| Crystal | Symmetry | Theory | Fermi-level density of states [per eV per atom] |
|---|---|---|---|
| hexagonal Fe9GaZn2 | P6_3/mmc | ML-r2SCAN | 0.55 |